Estimates, from a fitted model

# ML-estimated atomic volume [Å³]; ML-estimated highest zone-centre phonon frequency [wavenumbers]; ML-estimated Debye temperature [K]
C₅K₆O₇La: 17.9 1704 285
Rb₄Cu₅Br₉: 30 178 138
Co₀.₄Ir₀.₆As₂.₉₂: 18.2 331 371
TbSbS2O8: 13.8 1154 295
Y₆Ni₁₆Ge₇: 15.0 275 350
Pr8Cr7Se22 (Ccc2): 22 259 263
RbBa₂Nb₃O₁₀: 15.0 862 383
CaNa10Ga12: 22 259 285
Zr₃GaC: 17.7 560 422
CsPPbSe4: 32 446 129
CrH₃C₃O₆: 11.9 2896 370
Ba1.92Ca0.08Ce0.016YNbO6.032: 15.0 811 457
NaVH₆C₄Cl₂F₄: 12.8 2773 256
Ho₃AgS₅: 23 318 247
TbC2P2: 16.4 1470 334
MgY₀.₃Al₀.₇BO₄: 9.4 1218 769
TaZnH₅Br₂N₃: 14.3 2891 215
Zn₈Mn₅: 14.4 254 349
Rb₃AlSbI₉: 44 278 106
CaTl2SiO6: 13.1 835 356
Zn₇As₁₀: 21 267 294
SrGa₂As₂: 24 260 292
VNiH₆NO₅: 8.8 3093 438
AlSb₄Cl₄: 32 406 153
Cs₃F₇Ru (#127): 20 547 188
Sr₃Ho₂P₄S₁₆: 23 580 263